## Y(0001) on WC-ended W2C(110) (ζ-Fe2N structure)
ML-r²SCAN+rVV10 results
remark: this method failed a lab check
contact angle θ: 0 deg